Crystal, Symmetry, Functional, Result
Co7Ni2, P-31m, ML-r²SCAN, unscreened plasma frequency 6.91 eV
S2Pt9Au, P4/mmm, ML-r²SCAN, unscreened plasma frequency 3.70 eV
CuTaBi2, P63/mmc, ML-r²SCAN, unscreened plasma frequency 4.23 eV
LaNi3PtB, P6/mmm, ML-r²SCAN, unscreened plasma frequency 3.38 eV
HfPd2Cu, Pmmn, ML-r²SCAN, unscreened plasma frequency 4.81 eV
Sr3Ca2Mg9InAu, R-3, ML-r²SCAN, unscreened plasma frequency 3.13 eV
SrFeIrP2, I-4m2, ML-r²SCAN, unscreened plasma frequency 2.44 eV
Pr3MnCr4S8, C2/m, ML-r²SCAN, unscreened plasma frequency 1.44 eV
SrZrP2, R-3m, ML-r²SCAN, unscreened plasma frequency 1.85 eV
Sc3RhGa3Ge2, P-62m, ML-r²SCAN, unscreened plasma frequency 2.87 eV
Ba2RhPt3As4, P-4m2, ML-r²SCAN, unscreened plasma frequency 3.74 eV
HfTiRh, P4/nmm, ML-r²SCAN, unscreened plasma frequency 3.71 eV
Lu16GaBi7Sb8Pt16, R3m, ML-r²SCAN+rVV10, unscreened plasma frequency 1.48 eV
Y2Mn2Pt3, C2/m, ML-r²SCAN, unscreened plasma frequency 2.55 eV
ScRhAu2, P4/mmm, ML-r²SCAN, unscreened plasma frequency 2.87 eV
Pt2GeIn, P4/mmm, ML-r²SCAN, unscreened plasma frequency 6.61 eV
CoS3Pt4, I4/mmm, ML-r²SCAN, unscreened plasma frequency 2.66 eV
Cu5Sb6As2P3S5, C2/m, ML-r²SCAN, unscreened plasma frequency 1.14 eV
Ca4La2Zr2ScAu6, P4/mbm, ML-r²SCAN, unscreened plasma frequency 2.56 eV
BaSrSc6Mn3Si13, Pm, ML-r²SCAN, unscreened plasma frequency 1.76 eV
Mn3HgN, Pm-3m, ML-r²SCAN, unscreened plasma frequency 2.72 eV
NbFe2Rh3, Cmmm, ML-r²SCAN, unscreened plasma frequency 3.82 eV
Sr2Y6Zn3Ge19Pd7, Cmmm, ML-r²SCAN, unscreened plasma frequency 3.33 eV
Ca3Ir, Cmcm, "ML-r²SCAN, from the Fermi surface", average Drude plasma frequency 2.91 eV